ML-r2SCAN meta-GGA gives the (112̄0) facet of calcium cadmium oxide CaCd₇O₈ (space group P6̄m2) a surface energy of 0.9 J/m2. ML-r2SCAN meta-GGA gives the ordered UGa₀.₅In₁.₅ (101̄7) surface (space group R3̄m) a surface energy of 1.0 J/m2. ML-r2SCAN meta-GGA predicts that the (100) facet of sodium copper tungsten oxide Na₁₅CuW₈O₃₂ (space group C2/m) has a surface energy of 0.5 J/m2. ML-r2SCAN meta-GGA gives the Ta₂ZnFe₄Si₅Ru₂ (140) surface (space group P6̄2m) a surface energy of 2.1 J/m2. ML-r2SCAN+rVV10 predicts that the BeSeS (201̄) surface (space group P2₁/m) has a surface energy of 0.2 J/m2. ML-r2SCAN+rVV10 gives the NaLiIn₂SnSe₆ (010) surface (space group Cc) a surface energy of 0.5 J/m2. ML-r2SCAN meta-GGA predicts that the Sc₆CrIrPtO₂ (001) surface (space group I2₁2₁2₁) has a surface energy of 1.6 J/m2. ML-r2SCAN meta-GGA predicts that the (116) facet of Pt-Ag-Au compound Pt₄AgAu₄ (space group I4/mmm) has a surface energy of 1.3 J/m2. ML-r2SCAN meta-GGA gives the (30-31) surface of Sr3Ca3Sn2Ge (space group P-6m2) a surface energy of 0.7 J/m2. ML-r2SCAN+U gives the (123̄2) facet of bismuth zinc manganese oxide Bi₂ZnMnO₆ (space group R3) a surface energy of 0.9 J/m2. ML-r2SCAN+rVV10 gives the AgCd₂GaSe₂S₂ (111̄) surface (space group Cm) a surface energy of 0.5 J/m2. ML-r2SCAN+rVV10 gives the La₆TeO₁₂ (112̄0) surface (space group R3̄) a surface energy of 1.1 J/m2.